## tetragonal MgH2(100) on a cubic RbCl(100) substrate
ML-r2SCAN+rVV10 results
potential step due to the interface dipole: 1.58 eV